Surrogate-model predictions

zinc-blende GaP, complex of an As atom occupying a Ga site and a Cl interstitial by surrogate HSE06 (remark: shallow levels aren't counted) → +1/0 ionization level above the VBM 1.36 eV
monoclinic Ga2O3, Ge on the Ga site next to a Sc atom occupying a Ga site by surrogate HSE06 → binding energy (positive if they attract) (Fermi level at the host's own trapped hole's level) 0.04 eV